Compound & Method & Remark & Schottky barrier Φ_n [eV] \\
\hline
ZrS(001) [P4/nmm]/ZnTe(100) [F4̄3m] & ML-r2SCAN+rVV10 with HSE06 band edges & this method failed a lab check & 1.03 \\
Mo₂N(001) [I4₁/amd]/CaZn₂P₂(0001) [P3̄m1] & ML-r2SCAN+rVV10 with HSE06 band edges & this method failed a lab check & 0.60 \\
NbTe₄(111) [P4/mcc]/Dy₂O₃(110) [Ia3̄] & ML-r2SCAN+rVV10 with HSE06 band edges & this method failed a lab check; 4f levels left out & 2.96 \\
P6/mmm MgB2(10-11) on F-43m InSb(110) & ML-r2SCAN+rVV10 with HSE06 band edges & this method failed a lab check & -0.22 \\
Ru(101̄0) [P6₃/mmc]/CaIn₂P₂(101̄0) [P6₃/mmc], fit 2 & ML-r2SCAN+rVV10 with HSE06 band edges & this method failed a lab check & 1.39 \\
Pm-3m ScRh3(100) on Pmn21 Ag3AsS4(010), fit 2 & ML-r2SCAN+rVV10 with HSE06 band edges & this method failed a lab check & 0.64 \\
TaSe₃(001) [P2₁/m]/Ca₃AsN(110) [Pnma] & ML-r2SCAN+rVV10 with HSE06 band edges & this method failed a lab check & 1.44 \\
Fm-3m Pt(111) on Fm-3m HgF2(110) & ML-r2SCAN+rVV10 with HSE06 band edges & this method failed a lab check & 0.16 \\